Machine-learning estimates, not calculations

Task: estimate the ML-estimated HSE06 result for Al on the Zr site paired with an extra, interstitial Cl atom in monoclinic ZrO2 (remark: shallow levels aren't counted).
Answer: +2/+1 level, VBM-referenced 0.67 eV

Task: estimate the estimated HSE06 result for O occupying one C site and F substituting for Si on neighbouring sites in 4H-SiC.
Answer: reaction energy gain for F_Si(0) + O_C(+2) → F_Si–O_C(+2) 2.57 eV

Task: estimate the estimated HSE06 result for Ga at an In site paired with Te on the O site in bixbyite In2O3 [Ia-3].
Answer: binding energy (positive if they attract) (Ga_In(0) + Te_O(+2) → Ga_In–Te_O(+2)) 0.99 eV

Task: estimate the surrogate HSE06 result for the interstitial Pd atom in the 0 charge state in fluorite CaF2.
Answer: migration barrier 0.71 eV

Q: What does ML-estimated HSE06 give for a complex of Mg substituting for B and Sc on the B sublattice at nearest-neighbour separation in zinc-blende BAs?
A: The binding energy (positive if they attract) (Fermi level at mid-gap) is -0.01 eV.

Q: What does ML-predicted HSE give for a vanadium interstitial defect paired with the oxygen self-interstitial in A-type lanthanum sesquioxide (remark: shallow levels aren't counted)?
A: The transition level ε(3+/+) measured from the VBM is 1.72 eV.

Q: What does estimated HSE06 give for Re occupying one Ga site as a nearest neighbour of interstitial F in InGaZnO4 [P2/m] (an ordered alloy)?
A: The binding energy (positive if they attract) (Fermi level at mid-gap) is 1.31 eV.

Q: What does surrogate HSE06 give for a complex of Si on the La sublattice and interstitial Cu at nearest-neighbour separation in rhombohedral LaAlO3?
A: The binding energy (positive if they attract) (Si_La(-1) + Cu_i(+1) → Si_La–Cu_i(0)) is 2.08 eV.

Q: What does ML-predicted HSE06 give for Re on W's site next to interstitial Cu in bulk 2H-WS2?
A: The binding energy in the neutral charge state is 0.66 eV.

Task: estimate the surrogate HSE06 result for Be at a Hf site paired with a Cu_i interstitial in monoclinic HfO2 [P21/c].
Answer: binding energy of the pair in charge state -3 0.76 eV

Q: What does ML-HSE06 give for Nb on the Al sublattice next to the Li-on-Al substitution in sapphire (Al2O3)?
A: The binding energy of the pair in charge state -1 is 1.2 eV.

Task: estimate the ML-estimated HSE06 result for a complex of a Re_Si substitution and the silicon vacancy in α-quartz SiO2 (remark: shallow levels aren't counted).
Answer: transition level below conduction band (-1/-2) 2.58 eV

Task: estimate the surrogate HSE06 result for the complex formed by a Si substitutional on O and vanadium in an interstitial position in cubic Y2O3 [Ia-3].
Answer: binding energy of the complex (energy released on pairing) for Fermi level in the middle of the gap 1.32 eV

Task: estimate the ML-estimated HSE06 result for a nearest-neighbor pair of an extra, interstitial Na atom and substitutional Ag on the Si sublattice in diamond cubic Si [Fd-3m].
Answer: binding energy for Ag_Si(-2) + Na_i(+1) + e⁻ → Ag_Si–Na_i(-2) 1.14 eV

Task: estimate the ML-HSE06 result for Ga occupying one B site adjacent to In on the B sublattice in h-BN [P63/mmc] (remark: shallow levels aren't counted).
Answer: thermodynamic charge transition level (+1/0) from the valence band 0.73 eV

Q: What does ML-estimated r2SCAN give for Ta on the Ga site paired with a Ga vacancy in charge state -2 in zinc-blende GaSb?
A: The rate-limiting migration barrier is 1.8 eV.